Predictions of a model fitted to DFT for possibly hypothetical materials (not simulated directly).

crystal & space group & method & electron effective mass along the c axis [mₑ] \\
\hline
orthorhombic MoS$_{3}$ & Cmcm, #63 & ML-r2SCAN+rVV10 & 0.4 \\